The (02-21) surface of PdV6Al (space group R-3m) was studied in ML-r2SCAN, where its surface formation energy equals 2.51 J/m². Within ML-r2SCAN, the (110) surface of Sr2SnAl2 (space group C2/c) is found to have a surface formation energy of 0.67 J/m².